Estimates for ideal, clean interfaces

At the estimated r2SCAN+rVV10 level, P-421c Pd4S(100) on Im-3m W(110) shows a work of separation per unit area of 4.99 J/m2. According to estimated r2SCAN+rVV10, tetragonal MoO2(100) on top of tetragonal Ba2HfS4(001) (remark: this method failed a lab check: work of separation) has a work of separation per unit area of 0.76 J/m2. According to estimated r2SCAN+rVV10, cubic CaO(100) on top of rhombohedral IrF3(10-11) has a work of separation per unit area of 1.72 J/m2. According to estimated r2SCAN+rVV10, orthorhombic ScGe(010) on top of hexagonal PtSn(10-10) has a work of separation per unit area of 1.93 J/m2. According to estimated r2SCAN+rVV10, tetragonal MoSi2(110) on top of TiO2(112) (I41/amd) (remark: this method failed a lab check: work of separation) has a work of separation per unit area of 1.01 J/m2. According to estimated r2SCAN+rVV10, Cmcm HfGe2(010) on Cmc21 Bi2GeO5(110) (remark: this method failed a lab check: work of separation) has a work of separation per unit area of 1.97 J/m2. At the estimated r2SCAN+rVV10 level, trigonal MgBr2(0001) on top of cubic BAs(111)B shows a work of separation per unit area of 0.21 J/m2. At the estimated r2SCAN+rVV10 level, rhombohedral TlSbTe2(0001) on top of cubic BN(111)B shows a work of separation per unit area of 0.54 J/m2. At the estimated r2SCAN+rVV10 level, Zn(0001) on NbSi2(11−21) (C40 structure) (remark: this method has passed no lab check, and failed one on pairs that react) shows an interface separation energy of 2.24 J/m2. At the estimated r2SCAN+rVV10 level, cubic K2Se(111) on top of rhombohedral RbLuSe2(10-14) shows a work of separation per unit area of 0.33 J/m2. At the estimated r2SCAN+rVV10 level, cubic SmRh(100) on top of tetragonal AuI(001) (remark: this method failed a lab check: work of separation) shows a work of separation per unit area of 1.55 J/m2. At the estimated r2SCAN+rVV10 level, tetragonal BaTiO3(100) on top of orthorhombic Na2S5(110) shows a work of separation per unit area of 0.65 J/m2. According to estimated r2SCAN+rVV10, tetragonal Pd4Se(100) on top of orthorhombic NdScO3(001) (remark: this method failed a lab check: work of separation) has a work of separation per unit area of 1.79 J/m2. At the estimated r2SCAN+rVV10 level, orthorhombic ScGe(001) on top of cubic Mo3Si(100) shows a work of separation per unit area of 3.61 J/m2. At the estimated r2SCAN+rVV10 level, tetragonal Pt3Ge(101) on top of orthorhombic SrCaSi(001) (remark: this method failed a lab check: work of separation) shows a work of separation per unit area of 2.68 J/m2. According to estimated r2SCAN+rVV10, cubic HfMo2(110) on top of cubic FeCo(110) has a work of separation per unit area of 4.45 J/m2. According to estimated r2SCAN+rVV10, hexagonal V2GaC(0001) on top of tetragonal TaRu(110) has a work of separation per unit area of 5.36 J/m2. According to estimated r2SCAN+rVV10, cubic TiW(111) [bcc (111)] on top of tetragonal YSi2(101) has a work of separation per unit area of 4.36 J/m2. According to estimated r2SCAN+rVV10, Fm-3m SnTe(100) on P-421m BaSe3(001) has a work of separation per unit area of 0.34 J/m2. At the estimated r2SCAN+rVV10 level, orthorhombic TaNi3(010) on top of cubic NbIr3(100) shows a work of separation per unit area of 5.2 J/m2. At the estimated r2SCAN+rVV10 level, cubic VN(100) on top of tetragonal SnO2(110) (remark: this method failed a lab check: work of separation) shows a work of separation per unit area of 1.49 J/m2. According to estimated r2SCAN+rVV10, Ia-3 La2O3(110) on Pnma NdScO3(100) has a work of separation per unit area of 1.55 J/m2. At the estimated r2SCAN+rVV10 level, P-3m1 Zr5Te6(10-11) on F-43m ZnTe(100) (remark: this method failed a lab check: work of separation) shows a work of separation per unit area of 0.45 J/m2. At the estimated r2SCAN+rVV10 level, Fd-3m LaRu2(100) on P63/mmc Zr(0001) shows a work of separation per unit area of 4.14 J/m2.